Provenance: each value below was estimated by a machine-learned model emulating the named method, and none was calculated or measured. Some random noise has been added.

Next is the Ag(111)/IrO2(100) (rutile structure) junction incorporating Si at a dose of 1.1e15 cm^-2 (remark: this method has passed no lab check, and failed one on pairs that react), where ML-estimated r2SCAN+rVV10 puts the separation energy per unit area (after relaxation, impurity kept on the side that minimizes the energy) at 2.11 J/m2.
This section concerns Zr(0001) bonded to bixbyite-type Sc2O3(110) with S at 0.33 monolayer coverage in between (remark: this method failed a lab check: a work of adhesion's change between two substrates), whose relaxed film-substrate work of separation in ML-estimated r2SCAN+rVV10 is 1.91 J/m².
With the ML-estimated r2SCAN+rVV10 functional, the impurity-modified work of separation for the interface between Pd(111) and ZnO(11-20) (wurtzite structure) containing O at a coverage of 0.23 ML (remark: this method failed a lab check: a work of adhesion's change between two substrates) works out to 1.2 J/m².
The ML-estimated r2SCAN+rVV10 number for the work of separation (relaxed, with the impurity staying on whichever surface gives the lower energy) of Nb(110) on FeB-type HfSi(210) with 9.4 atoms/nm² of H between them (remark: this method has passed no lab check, and failed one on pairs that react) is 3.0 J/m2.
For the binding energy (drop in energy from two distant neutral defects to one neutral pair) for the Zn-on-Ge substitution next to Sr substituting for Si in SiGe, the ML-estimated HSE06 value is about 2.2 eV.
With exchange and correlation described by ML-estimated HSE06, the binding energy (energy released when two neutral defects form a neutral pair) for the first-neighbour pair formed by the Li interstitial and Au substituting for Y in bixbyite Y2O3 is 4.4 eV.
As for the interface between In(101) and VC(110) (rock salt structure) containing B at a dose of 2.8e14 cm^-2 (remark: this method has passed no lab check, and failed one on pairs that react), the interfacial work of separation (both surfaces relaxed, impurity retained by the one that binds it more strongly) with ML-estimated r2SCAN+rVV10 comes out at 1.76 J/m2.
For the 1NN complex of substitutional Re on the Mo site with a single P atom replacing S in monolayer MoS2, the ML-estimated HSE06 binding energy (cost of moving the two defects far apart, all species neutral) is about 1.14 eV.
Checked the ML-estimated HSE06 total binding energy (neutral cluster relative to all its separate neutral parts, positive if bound) for a vacancy with two Mg and one Zn on neighbouring lattice sites in silicon and got 5.7 eV.
As for a complex of the Sb-on-O substitution and a vacancy on the O sublattice at nearest-neighbour separation in wurtzite BeO, the pair dissociation energy (energy needed to split the neutral pair into isolated neutral defects) with ML-estimated HSE06 comes out at 3.8 eV.
Method: ML-estimated HSE06; property: binding energy (energy released when two neutral defects form a neutral pair); structure: a single Ti atom replacing Hf and the V_Hf defect in adjacent positions in the HfSiO4 (I41/amd) lattice; value: about 0.2 eV.
When a layer of Ni(111) on a substrate of rutile-type SnO2(100) with 10.7 B atoms per square nanometre sandwiched between them (remark: this method failed a lab check: a work of adhesion's change between two substrates) is treated with ML-estimated r2SCAN+rVV10, the relaxed work of adhesion is about 3.0 J/m2.
Here the pair stabilization energy (energy saved by combining two neutral defects into a neutral complex) for Te at a site normally held by O as a nearest neighbour of the Al interstitial in SnO2 (P42/mnm) is given by ML-estimated HSE06 as -0.2 eV.
Estimated trap binding energy (last interstitial only, all species neutral, positive if trapped) for the complex formed when one Na atom in an interstitial position joins the dopant-decorated vacancy Mg2V in Ge (Fd-3m) (ML-estimated HSE06): 1.41 eV.
Note that the ML-estimated r2SCAN interfacial segregation energy (energy at the preferred interface site, taking the semiconductor interior as zero) for one P atom in place of a host Si atom at the boundary between SiGe(110) and a film of HfSi (FeB type) (remark: an idealized interface) is -1.2 eV.
